Estimates, from a fitted model

For each compound: ML-estimated index of refraction; ML-estimated bulk modulus [GPa]; ML-estimated bandgap [electron volts]; ML-estimated highest phonon frequency [cm⁻¹]; ML-estimated dielectric constant ε_∞
NbTl3S4 = 2.7 23.5 2.2 414 6.7
Cs0.04Mg0.96Te (F-43m, no. 216) = 2.2 38.4 3.5 263 4.82
BaLaScNiO5 = 2.1 123 2.4 786 4.42
Tl3SrNCl4O3 = 1.9 25.1 3.4 1071 3.58
Zn2NH = 2.3 59 2.5 1921 5.2
MgCuBiS2Cl3 = 2.4 37.3 1.6 395 5.4
BaGeN2 = 2.3 102 3.3 823 5.2
P4/mbm Ba2CCl2O3 = 1.7 40.0 5.9 1644 2.88